Neural-network predictions for real and hypothetical materials (not first-principles results).

With ML-r2SCAN+rVV10 shifted to the HSE06 gap, we obtain for C14H7N4O12Rb (space group P-1) an absorption coefficient at 589 nm from direct transitions of 0.0 per μm.
Calculations on O9 S1 Se2 Si1 Zr2 (space group C2/m) with ML-r2SCAN+rVV10 shifted to the HSE06 gap yield an absorption coefficient at 589 nm from direct transitions of 0.0 per μm.
With ML-r2SCAN shifted to the HSE06 gap, we obtain for the lithium manganese niobium oxide LiMn2Nb2O8 (space group P-1) an absorption coefficient at 589 nm from direct transitions of 1.9 per μm.
Calculations on Ir2(SO4)3 (space group C2/c) with ML-r2SCAN+U shifted to the HSE06 gap yield an absorption coefficient at 589 nm from direct transitions of 0.0 per μm.
With ML-r2SCAN+rVV10 shifted to the HSE06 gap, we obtain for C7H13Br3O5 (space group P21) an absorption coefficient at 589 nm from direct transitions of 0.0 per μm.
With ML-r2SCAN+U shifted to the HSE06 gap, we obtain for Ba2CrAmO6 (space group Fm-3m) an absorption coefficient at 589 nm from direct transitions of 0.0 per μm.
With ML-r2SCAN+rVV10 shifted to the HSE06 gap, we obtain for C12H26F2Se2O2 (space group Pnma) an absorption coefficient at 589 nm from direct transitions of 0.0 per μm.
With ML-r2SCAN shifted to the HSE06 gap, we obtain for Hf2 O1 S3 (space group C2/m) an absorption coefficient at 589 nm from direct transitions of 0.1 per μm.
With ML-r2SCAN+U+rVV10 shifted to the HSE06 gap, we obtain for the ruthenium iodide RuI3 (space group P-1) an absorption coefficient at 589 nm from direct transitions of 19.7 per μm.
Calculations on the lead gold fluoride PbAuF5 (space group C2/c) with ML-r2SCAN+rVV10 shifted to the HSE06 gap yield an absorption coefficient at 589 nm from direct transitions of 0.0 per μm.
Calculations on the calcium lithium scandium sulfide Ca2LiScS4 (space group P2/m) with ML-r2SCAN+rVV10 shifted to the HSE06 gap yield an absorption coefficient at 589 nm from direct transitions of 0.0 per μm.
With ML-r2SCAN shifted to the HSE06 gap, we obtain for ordered Ba0.4Sr0.4Ca0.2SiO3 (space group Pm) an absorption coefficient at 589 nm from direct transitions of 0.0 per μm.